Surrogate-model predictions

Q: What does ML-predicted r2SCAN+rVV10 give for the tetragonal chromium dioxide (110)/cubic indium phosphide (110) interface (remark: this method failed a lab check: work of separation)?
A: The work of separation is 1.02 J/m².

Q: What does ML-predicted r2SCAN+rVV10 give for the titanium dioxide (112) [I4$_1$/amd]/orthorhombic potassium triselenide (010) interface?
A: The work of separation is 0.51 J/m².

Task: estimate the ML-predicted r2SCAN+rVV10 result for the orthorhombic indium oxyfluoride (101)/tetragonal praseodymium oxychloride (001) interface.
Answer: work of separation 0.64 J/m²

Q: What does ML-predicted r2SCAN+rVV10 give for zinc (0001)/FeSi-type rhodium silicide (110) (remark: this method has passed no lab check, and failed one on pairs that react)?
A: The work of separation is 1.92 J/m².